Calculated results with some random noise added

monoclinic HfO2, Ca incorporated on the Hf sublattice adjacent to an O-site vacancy (Ca_Hf–V_O) by approximate HSE (remark: the host may rearrange around Ca_Hf(0)) → association energy (positive if bound) for neutral defects 6.85 eV